Surrogate-model predictions for possibly hypothetical materials (not first-principles results):

With ML-r²SCAN, we obtain for Ta2BaSi4O14 (1 0 0) (Pc, #7) a surface energy per unit area of 1.23 J/m². Calculations on Zn3In3Pd4Au8 (C2/m) with ML-r²SCAN yield a shear modulus of 25.6 GPa.